ML estimates for known or invented materials (not simulated directly)

NdCsSb2O7 (P4/mmm, tetragonal); ML-r2SCAN; electron effective mass 0.36 m_e
Re2TlKO8 (Pmn21, orthorhombic); ML-r2SCAN; electron effective mass 4.9 m_e
Ta2O7C (P1, triclinic); ML-r²SCAN+rVV10; electron effective mass 0.86 m_e
Rh2SrO4 (Pbcn, orthorhombic); ML-r2SCAN; electron effective mass 1.45 m_e